Machine-learning estimates, not calculations

formula; symmetry; case; functional; result
3C-SiC; F-43m; migration of the Lu interstitial, +1 charge state; ML-predicted HSE06; migration barrier 1.87 eV
monoclinic HfO2; P2_1/c; (Si_O + Ca_Hf) complex; ML-predicted HSE06; complex binding energy (EF at midgap, positive means attraction) 2.46 eV
alpha-Al2O3; R-3c; K on Al's site next to Na on Al's site; surrogate HSE06; complex binding energy ((K_Al–Na_Al)[0] formed from K_Al[0] + Na_Al[0], positive means attraction) 2.35 eV